Within ML-r2SCAN, Pd$_{6}$La$_{2}$Sb (space group R$\bar{3}$m) is found to have an average speed of sound of 1.89 km s⁻¹.
An interstitial fluorine atom in ordered Ga$_{0.5}$Al$_{1.5}$O$_{3}$ (space group Pna2$_{1}$) was studied in ML-r2SCAN, against HSE06's band edges, where its trap depth of the deepest defect level, relative to the nearest band edge equals 2.61 eV.
Manganese replacing molybdenum in MoSeO (space group P6$_{3}$mc) (in the growth that favours it most) was studied in ML-r2SCAN+rVV10 with HSE06 band edges (remark: further charges may be stable), where its charge-state +1 formation energy (E$_{F}$ at the VB maximum) equals 1.97 eV.
Within ML-r2SCAN, TaIrGe (space group I41/amd) is found to have a smallest principal plasma frequency of 1.72 eV.
Bi$_{2}$Ca$_{3}$Se$_{2}$S$_{4}$ (space group C2/c) was studied in ML-r2SCAN+rVV10 and r2SCAN, where its highest polar longitudinal optical phonon frequency equals 319 cm⁻¹.
Within ML-r2SCAN+rVV10, AuAs$_{2}$O$_{5}$ (space group C2/c) is found to have a Debye temperature from the first moment of the phonon density of states of 683 K.
EuRbF$_{4}$ (space group P4/mmm) was studied in ML-r2SCAN, where its elastic tensor component C$_{12}$ equals 37 GPa.
Pt$_{3}$SnBa$_{2}$ (space group Fmmm) was studied in ML-r2SCAN, where its interband ε$_{2}$ at 1.25 eV equals 16.9.
Within ML-r2SCAN+rVV10, Si16H20Br6N6O2Nb (space group P-1) is found to have a predicted SOC-corrected band gap of 0.94 eV.
Y$_{7}$N$_{6}$F$_{2}$ (space group R$\bar{3}$m) was studied in ML-r2SCAN+rVV10, where its Fermi-level DOS including spin-orbit effects equals 0.125 per eV per atom.
Within ML-r2SCAN+rVV10, Ca8Bi5S (space group I-4) is found to have a total density of states (TDOS) at E$_{F}$ of 0.417 per eV per atom.
Within ML-DD-RSH-CAM, an antimony self-interstitial in ScSbO$_{4}$ (space group Pnc2) (remark: further charges may be stable) is found to have an E$_{CBM}$ - E(0/-) of 0.90 eV.
Ca2TmPO6 (space group P4mm) was studied in ML-r2SCAN+U, where its κ$_{ph}$,min equals 1.32 W/m·K.
CaRh2As (space group Pnma) was studied in ML-r2SCAN+rVV10, where its magnetic moment equals 0.000 μ_B/atom.
AgGaTl$_{3}$Sc$_{2}$SbSe$_{8}$ (space group Fmm2) was studied in ML-r2SCAN shifted to the HSE06 gap, where its predicted E$_{onset}$ − E$_{g}$ equals 0.382 eV.
Within ML-r2SCAN + SOC, PaLa$_{2}$AsO$_{8}$ (space group P4/mmm) is found to have a spin-splitting parameter α of the conduction band of 0.0000 eV Å.
Zr$_{2}$Mo (space group Cmcm) was studied in ML-r2SCAN, where its elastic tensor component C$_{13}$ equals 97 GPa.
Within ML-r2SCAN+rVV10 and r2SCAN, Y4Se3S3 (space group P-1) is found to have an effective mass of the electron polaron of 0.99 m_0.
Within ML-r2SCAN, CuIn$_{3}$S$_{6}$ (space group P$\bar{1}$) is found to have an electron Fröhlich coupling constant of 1.23.
Within ML-r2SCAN, Pd$_{3}$Al$_{6}$Ti$_{3}$La$_{2}$ (space group P4/nmm) is found to have a Fermi-level DOS including spin-orbit effects of 0.538 per eV per atom.
K7Ru(BF4)8 (space group P1) was studied in ML-r2SCAN, where its max. atomic moment equals 0.88 μB.
Ni$_{2}$YGe$_{2}$ (space group I4/mmm) was studied in ML-r2SCAN, where its interband ε$_{2}$ at 0.5 eV equals 47.
Within ML-r2SCAN, CuFe$_{3}$Rh$_{2}$ (space group P4/mmm) is found to have a solar absorptance at zero transmittance of 37.9 %.
Within ML-r2SCAN, Y2RhTi (space group P21/m) is found to have a lowest plasmon energy of 12.3 eV.